Estimates, from a fitted model

# ML-estimated elastic modulus E [GPa]; ML-estimated average volume per atom [Å³]; ML-estimated formation enthalpy [eV per atom]
P42/mnm Ni8N: 210 10.32 -0.01
Ti2Nb0.12Zr2.88C2N3: 430 11.38 -1.57
CaFe2Si1.96Ga0.04: 150 15.81 -0.43
P4/mbm V2.6Fe0.06Rh5B2: 280 12.07 -0.43
Al1.01Co0.4703Cu0.0248Ni0.495: 210 12.00 -0.59
Ba0.92Ni4Sb8.78Sn3.22: 110 23.4 -0.33
BaPrCoO4: 150 14.18 -2.71
Ba0.92Ni4Sb3.91Si8.09: 140 18.21 -0.31
Lu2Al4S9: 90 20.5 -1.68
Pnnm B0.2Al0.8: 130 14.86 -0.06
Ti1.5Ta3.5AuC4: 320 12.30 -0.69
Mg(NiB)2: 230 9.91 -0.34
La3Tm4Ta2O15Cl: 170 14.22 -3.68
CeMnFeGe2: 130 17.54 -0.54
Hf2Sc3SiAg3Sn4: 130 20.3 -0.56
CsSmTe2: 40 40.1 -1.62
WCo: 300 13.09 -0.01
MgGa2Bi2O7: 110 13.51 -1.93
Au3Co: 110 15.57 0.10
SiPt6: 180 14.80 -0.26
Mn2CoB2: 320 9.02 -0.38
Nb0.39Co0.61: 230 13.28 -0.18
Rh4Pt5B6: 200 11.36 -0.30
Ne0.6Br0.4: 10 23.7 -0.24